Output of a DFT surrogate for materials that may not exist.

[ML-HSE06+D3] Ta2S3 in R-3m: E_form = -1.09 eV per atom
[ML-HSE06+SOC] In0.6875Ga0.3125As0.3125P0.6875/In0.5625Al0.4375P on Al0.125Ga0.875Sb(001) (remark: this method failed a lab check): valence band lineup (In0.6875Ga0.3125As0.3125P0.6875 measured from In0.5625Al0.4375P) = 0.26 eV